crystal  space group  theory  remark  result
YMgGe4Mo3  C2  ML-r2SCAN meta-GGA  -  K0 144 GPa
MgZrAs2Se6  Pm  ML-r²SCAN and r²SCAN+rVV10  -  high-frequency dielectric constant 11.1
amorphous CaNbO3 on monolayer MoS2  -  ML-r²SCAN with hybrid band edges  a learned potential made the glass; this method failed a lab check  conduction band discontinuity (CaNbO₃ minus MoS₂) 2.41 eV
glassy 46.3MgO-22Al₂O₃-31.7SiO₂ (mol%)  -  ML-r2SCAN meta-GGA  a learned potential made the glass  estimated bandgap with tail states 4.07 eV
Pm-3m TiTc(100) on R3m GeTe(11-20)  -  ML-r²SCAN+rVV10 with HSE06 band edges  this method failed a lab check  electron Schottky barrier 0.54 eV
tetragonal Ca₃Cu₂O₄F₂  #139  ML-r²SCAN and HSE06  -  static εr 12.6
SiO₂/HfO₂ (amorphous, oxide dipole layer with Na/Ag = 75/25)  -  ML-r2SCAN meta-GGA  a learned potential made the glass; this method failed a lab check; the HfO2 is largely crystalline  ΔVT -1.539 V
Cd2FeCl6  Fmmm  ML-HSE06 hybrid DFT  -  estimated bandgap 3.35 eV